Properties predicted by machine learning for known or invented materials (not calculations):

When Vac<sub>Zn</sub><sup>0</sup> in V<sub>6</sub>ZnSn in P4/mmm (Zn-rich) is calculated with ML-DFT (r2SCAN), the formation energy E<sub>f</sub> is 2.70 eV.
We ran ML-DFT (r2SCAN) on Ni<sub>3</sub>AuSi<sub>6</sub> in R-3m and found that its bulk modulus B is 162 GPa.